Neural-network predictions for possibly hypothetical materials (not calculations):

crystal; space group; case; functional; remark; result
ScPt(110)/SrAl4O7(100); -; -; ML-r²SCAN+rVV10 with HSE06 band edges; this method failed a lab check; electron barrier 0.93 eV
CuReSc2; Fm-3m; -; ML-r2SCAN; -; formation energy -0.15 eV per atom
In2Pd5Y; I4/mmm; -; ML-r²SCAN+rVV10; -; bulk modulus 142 GPa
Mg2Be2Sb6Se13; P21; Se on Sb's site; ML-r²SCAN+rVV10 with HSE06 band edges; further charges may be stable; transition level above valence band (+1/0) 0.54 eV